Learned estimates of DFT results (not calculations)

## zirconium oxide (P2_1/c), scandium incorporated on the zirconium sublattice (Sc_Zr), in the growth limit that most favours this defect
ML-r2SCAN with HSE06 band edges results
remark: further charges may be stable
E_f(q = +2, E_F = E_VBM): 0.40 eV

## ScAl7N8 (Cm), Er on Sc's site, in the growth that favours it most
ML-r2SCAN with HSE06 band edges results
remark: further charges may be stable
E_f(q = +2, E_F = E_VBM): 0.69 eV

## Bi2MgS4 (Pnma), Mg on Bi's site, in the growth that favours it most
ML-r2SCAN with HSE06 band edges results
remark: further charges may be stable
E_f(q = +2, E_F = E_VBM): 0.33 eV

## W2HgSrN4O2 (Pbca), oxygen interstitial (O_i), in the growth limit that most favours this defect
ML-r2SCAN with HSE06 band edges results
remark: further charges may be stable
E_f(q = +2, E_F = E_VBM): 1.11 eV

## Ga2Rb3As3 (P2_1/m), gallium interstitial (Ga_i), in the growth limit that most favours this defect
ML-r2SCAN+rVV10 with HSE06 band edges results
remark: further charges may be stable
E_f(q = +2, E_F = E_VBM): 1.12 eV

## NaCsTe (P4/nmm), antimony incorporated on the tellurium sublattice (Sb_Te), in the growth limit that most favours this defect
ML-r2SCAN+rVV10 with HSE06 band edges results
remark: further charges may be stable
E_f(q = +2, E_F = E_VBM): 0.47 eV

## PtO2 (R-3m), interstitial Pt, in the growth that favours it most
ML-r2SCAN+rVV10 with HSE06 band edges results
remark: further charges may be stable
E_f(q = +2, E_F = E_VBM): 1.76 eV

## MoHoO4F (P2_1/c), oxygen antisite on the fluorine site (O_F), in the growth limit that most favours this defect
ML-r2SCAN with HSE06 band edges results
remark: further charges may be stable
E_f(q = +2, E_F = E_VBM): -0.98 eV

## Al6Te3Se4S2 (Cc), sulfur antisite on the aluminum site (S_Al), in the growth limit that most favours this defect
ML-r2SCAN+rVV10 with HSE06 band edges results
remark: further charges may be stable
E_f(q = +2, E_F = E_VBM): 2.57 eV

## AgK2Sb (Cmcm), carbon incorporated on the antimony sublattice (C_Sb), in the growth limit that most favours this defect
ML-r2SCAN+rVV10 with HSE06 band edges results
remark: further charges may be stable
E_f(q = +2, E_F = E_VBM): 3.89 eV

## CdMgSe2 (P-4m2), vacant selenium site (Va_Se), in the growth limit that most favours this defect
ML-r2SCAN+rVV10 with HSE06 band edges results
remark: further charges may be stable
E_f(q = +2, E_F = E_VBM): -0.55 eV

## Y4C3 (I-43d), Y vacancy, in the growth that favours it most
ML-r2SCAN with HSE06 band edges results
remark: further charges may be stable
E_f(q = +2, E_F = E_VBM): 3.21 eV

## Bi2S3 (Pnma), Bi vacancy, in the growth that favours it most
ML-r2SCAN+rVV10 with HSE06 band edges results
remark: further charges may be stable
E_f(q = +2, E_F = E_VBM): -0.22 eV

## Hg2Zn4As6Se15 (C222_1), selenium antisite on the arsenic site (Se_As), in the growth limit that most favours this defect
ML-r2SCAN with HSE06 band edges results
remark: further charges may be stable
E_f(q = +2, E_F = E_VBM): 0.58 eV

## AlCdPS (R3m), vacant sulfur site (Va_S), in the growth limit that most favours this defect
ML-r2SCAN with HSE06 band edges results
remark: further charges may be stable
E_f(q = +2, E_F = E_VBM): -0.37 eV

## PZT 80/20 (Cm), carbon incorporated on the oxygen sublattice (C_O), in the growth limit that most favours this defect
ML-r2SCAN with HSE06 band edges results
remark: further charges may be stable
E_f(q = +2, E_F = E_VBM): 0.85 eV